Machine-learned estimates follow: all values approximate what the named method would give, and none is a calculation or measurement. Some random noise has been added.

For a system consisting of an extra C atom between lattice sites located at the Ge(001)/Pd5B2 boundary (remark: an idealized interface), the ML-estimated r2SCAN meta-GGA energy of segregation (dopant at the optimal interface site minus dopant in the semiconductor) is -2.3 eV.
Method: ML-estimated r2SCAN meta-GGA; property: interface segregation energy (lowest-energy interface site minus semiconductor bulk site); structure: P occupying one Si site at the interface of FeCo2Si on Si(110) (remark: an idealized interface); value: about -1.00 eV.
ML-estimated r2SCAN meta-GGA puts the minimum segregation energy (interface minus semiconductor interior, at the most favourable site) for interstitial C sitting between the Na film and the Ge(110) surface (remark: an idealized interface) at -2.1 eV.
As for a single Sn atom replacing Ge at an interface site in the Nb3Ge (A15)/Ge(110) stack (remark: an idealized interface), the segregation energy (minimum dopant energy over interface sites minus its energy within the semiconductor) with ML-estimated r2SCAN meta-GGA comes out at -0.30 eV.
Using ML-estimated r2SCAN meta-GGA, we find that the solute segregation energy (energy with the dopant at its preferred interface site less that with it in the semiconductor) for the Co_i defect at an interface site in the V/Si(110) stack (remark: an idealized interface) is -2.0 eV.
When the Na interstitial at the interface of Y on Ge(111) (remark: an idealized interface) is treated with ML-estimated r2SCAN meta-GGA, the segregation energy (final minus initial energy as the dopant leaves the semiconductor interior for the best interface site) is about -1.5 eV.
Based on ML-estimated r2SCAN meta-GGA, the solute segregation energy (energy with the dopant at its preferred interface site less that with it in the semiconductor) for Ta on Ge(001) with one Pt atom in an interstitial position at the interface (remark: an idealized interface) is estimated at about -2.05 eV.
Result for interstitial Cl where Nb3Ge meets Si(111) (remark: an idealized interface), ML-estimated r2SCAN meta-GGA level, interface segregation energy (lowest-energy interface site minus semiconductor bulk site): about -2.5 eV.
The ML-estimated r2SCAN meta-GGA prediction for the interface segregation energy (referenced to the dopant inside the semiconductor, negative if the best interface site attracts it) of one B atom in an interstitial position at the junction of Fe3Si and Si(111) (remark: an idealized interface) is about -2.9 eV.
The ML-estimated r2SCAN meta-GGA number for the segregation energy (minimum dopant energy over interface sites minus its energy within the semiconductor) of an interface between ZrGe2 and SiGe(110) containing an interstitial Na atom (remark: an idealized interface) is about -1.8 eV.
Next is an extra Cl atom between lattice sites in the interfacial region of ScGe/Si(001) (remark: an idealized interface), where ML-estimated r2SCAN meta-GGA puts the interface segregation energy (lowest-energy interface site minus semiconductor bulk site) at -4.0 eV.
For a single N interstitial at the junction of CoSi2 and Si(111) (remark: an idealized interface), the segregation energy (energy change on moving the dopant from inside the semiconductor to its most stable interface site) at the ML-estimated r2SCAN meta-GGA level of theory is -1.5 eV.
At the ML-estimated r2SCAN meta-GGA level, the solute segregation energy (energy with the dopant at its preferred interface site less that with it in the semiconductor) for interstitial O at the ScPd3/Si(001) interface (remark: an idealized interface) is about -0.43 eV.
If ML-estimated r2SCAN meta-GGA is used for CuZn on Si(111) with substitutional Bi at the interface (remark: an idealized interface), the resulting interfacial segregation energy is -1.3 eV.
For the solute segregation energy (energy with the dopant at its preferred interface site less that with it in the semiconductor) for the W interstitial in the interfacial region of CoSi/Si(111) (remark: an idealized interface), the ML-estimated r2SCAN meta-GGA value is -2.5 eV.
Property: dopant segregation energy (positive if the dopant prefers the semiconductor interior to every interface site); system: a substitutional Mg atom at the PtSn/Si(111) interface (remark: an idealized interface); ML-estimated r2SCAN meta-GGA value: -3.8 eV.
We report the ML-estimated r2SCAN meta-GGA interface segregation energy (lowest-energy interface site minus semiconductor bulk site) for one F atom in an interstitial position at the Ge(110) face beneath a layer of C49-TiSi2 (remark: an idealized interface) as -1.8 eV.
